# ML estimates for real and hypothetical materials (not simulated directly)

With ML-r²SCAN+rVV10 with HSE06 band edges, we obtain for P21/c As2Se3(010) on R-3m AgInO2(01-12) a valence band discontinuity ΔE_v (positive if higher in the film) of 0.34 eV.

With ML-r²SCAN+rVV10, we obtain for BaZnSbP in P4/nmm an intraband plasma frequency of 4.26 eV.

With ML-r²SCAN with HSE06 band edges, we obtain for NbPt₂ on an AlGaN₂ (0001) substrate (remark: this method failed a lab check) an n-type barrier height of 1.83 eV.

Calculations on YBi₃O₆ in Fmm2, orthorhombic with ML-r²SCAN yield a formation energy of -1.89 eV per atom.

Calculations on Se on the Cd site (Se_Cd) in CdSr₄Se₅ in Pnna, orthorhombic with ML-DD-RSH-CAM (remark: further charges may be stable) yield a (+1/0) charge transition level above the VBM of 0.82 eV.

With ML-r²SCAN, we obtain for ScAg4 on AlAs(110) an interfacial energy σ of 0.51 J/m^2.

With ML-r²SCAN, we obtain for Zn₃Ga₂O₆ in R3m, rhombohedral (at T = 300 K) a monoisotopic lattice thermal conductivity of 10.9 W/m·K.

Calculations on Y2Ni2Zn15 in C2 with ML-r²SCAN yield a formation energy of -0.28 eV per atom.